These calculated values have been blurred a little, so none is exact

## 4H-SiC (P6<sub>3</sub>mc), B<sub>C</sub>–Be<sub>Si</sub> center
approximate HSE06 results
remark: B_C–Be_Si can rearrange into a lower defect
E<sub>bind</sub> (B<sub>C</sub><sup>0</sup> + Be<sub>Si</sub><sup>-</sup> → (B<sub>C</sub>–Be<sub>Si</sub>)<sup>-</sup>, positive if bound): 1.33 eV

## monoclinic HfO2 (P21/c), S on O's site next to Sn on Hf's site
approximate HSE06 results
remark: a level of S_O–Sn_Hf may be missing
E<sub>bind</sub> (neutral pair from neutral constituents, positive if bound): 0.9 eV